ML-r²SCAN with HSE06 band edges gives an Al-on-Cu antisite in tetragonal CuAl₂PS₂ (I4̄m2) (remark: further charges may be stable) a (+1/0) level relative to the valence band maximum of 1.76 eV.

ML-r²SCAN with HSE06 band edges predicts that N on O's site in CaPdP2O7 (Imma) (remark: further charges may be stable) has a (+1/0) level relative to the valence band maximum of 0.01 eV.

ML-HSE06 predicts that a Sn-on-S antisite in orthorhombic CuAlSnS₄ (Imma) (remark: further charges may be stable) has a (+1/0) level relative to the valence band maximum of 1.04 eV.

ML-HSE06 predicts that a Cl atom occupying an O lattice site in monoclinic YBiO₄ (P2/c) (remark: further charges may be stable) has a (+1/0) level relative to the valence band maximum of 2.14 eV.

ML-DD-RSH-CAM predicts that a vacant N site in rhombohedral ordered Sc₀.₅Ga₀.₅N (R3̄m) (remark: further charges may be stable) has a (+1/0) level relative to the valence band maximum of 2.79 eV.

ML-HSE06 predicts that La on Mg's site in MgHfN2 (I41/amd) (remark: further charges may be stable) has a (+1/0) level relative to the valence band maximum of 1.77 eV.

ML-r²SCAN+rVV10 with HSE06 band edges predicts that a Cu atom occupying a Mg lattice site in rhombohedral ordered Mg₀.₂Cd₀.₈S (R3m) (remark: further charges may be stable) has a (+1/0) level relative to the valence band maximum of 0.29 eV.

ML-HSE06 predicts that a Sr atom occupying a K lattice site in rhombohedral KLaTe₂ (R3̄m) (remark: further charges may be stable) has a (+1/0) level relative to the valence band maximum of 2.18 eV.

ML-HSE06 predicts that a Mg interstitial in orthorhombic Sr₂MgAlN₃ (P2₁2₁2₁) (remark: further charges may be stable) has a (+1/0) level relative to the valence band maximum of 3.02 eV.

ML-HSE06 gives an In atom occupying a Zn lattice site in trigonal BaSrZn₂O₂Se₂ (P3m1) (remark: further charges may be stable) a (+1/0) level relative to the valence band maximum of 2.71 eV.

ML-HSE06 predicts that a F atom occupying an O lattice site in trigonal ordered Mg₀.₁₂₅Cd₀.₈₇₅O (P3m1) (remark: further charges may be stable) has a (+1/0) level relative to the valence band maximum of 1.41 eV.

ML-DD-RSH-CAM gives Cl on O's site in C18H32NiN6O8 (C2) (remark: further charges may be stable) a (+1/0) level relative to the valence band maximum of 4.02 eV.

ML-r²SCAN with HSE06 band edges gives an In interstitial in orthorhombic In₂AlN₃ (Imm2) (remark: further charges may be stable) a (+1/0) level relative to the valence band maximum of 1.72 eV.

ML-r²SCAN with HSE06 band edges predicts that a Zn interstitial in orthorhombic K₂ZnSi (Cmcm) (remark: further charges may be stable) has a (+1/0) level relative to the valence band maximum of 0.64 eV.

ML-HSE06 predicts that a W atom occupying a Nb lattice site in trigonal BaNbSbO₆ (P3̄1c) (remark: further charges may be stable) has a (+1/0) level relative to the valence band maximum of 3.31 eV.

ML-HSE06 gives a Se-on-Cd antisite in orthorhombic Cd₃SeS₂ (Fdd2) (remark: further charges may be stable) a (+1/0) level relative to the valence band maximum of 0.65 eV.